# ML estimates for materials that may not exist

Calculations on a film of cubic GaP(110) on orthorhombic Si$_{2}$CN$_{4}$(100) with ML-r2SCAN+rVV10 with HSE06 band edges yield a valence band lineup (GaP measured from Si$_{2}$CN$_{4}$) of 1.5 eV. With ML-r2SCAN+rVV10 with HSE06 band edges, we obtain for a film of cubic Si(111) on tetragonal TlInSe$_{2}$(100), fit 2 a valence band lineup (Si measured from TlInSe$_{2}$) of 0.3 eV. With ML-r2SCAN+rVV10 with HSE06 band edges, we obtain for a film of monoclinic Y$_{2}$MoO$_{6}$(100) on anosovite-type Ta$_{3}$N$_{5}$(110) a valence band lineup (Y$_{2}$MoO$_{6}$ measured from Ta$_{3}$N$_{5}$) of -1.4 eV. With ML-r2SCAN+rVV10 with HSE06 band edges, we obtain for a film of tetragonal Bi$_{2}$O$_{2}$Se(112) on post-perovskite CaPtO$_{3}$(110) a valence band lineup (Bi$_{2}$O$_{2}$Se measured from CaPtO$_{3}$) of 0.0 eV.